# Values estimated by a neural network

amorphous As59Al34Y7 oxide by an ML model of a learned potential → density (d) 3.46 g cm⁻³
Mg4Al10FePd2 (F222), (100) surface by ML-r²SCAN → E<sub>vac</sub> − E<sub>F</sub> 4.12 eV
NaSn<sub>2</sub>As<sub>3</sub>O<sub>12</sub> (R-3c, rhombohedral) by ML-r2SCAN+rVV10 → predicted electronic band gap 3.00 eV
amorphous Nb<sub>2</sub>O<sub>5</sub>–La<sub>2</sub>O<sub>3</sub>–Y<sub>2</sub>O<sub>3</sub>–SiO<sub>2</sub> (49.5 mol% Nb<sub>2</sub>O<sub>5</sub>, 23.4 mol% La<sub>2</sub>O<sub>3</sub>, 14 mol% Y<sub>2</sub>O<sub>3</sub>, 13.1 mol% SiO<sub>2</sub>) by ML-r2SCAN+rVV10 (remark: a learned potential made the glass) → modulus of elasticity 81 GPa